Machine-learning estimates, not calculations

When a missing O atom paired with an interstitial vanadium atom in polar orthorhombic HfO₂ (Pca2₁) is calculated with ML-estimated HSE06, the binding energy (neutral defects, isolated defects minus complex) is 1.17 eV.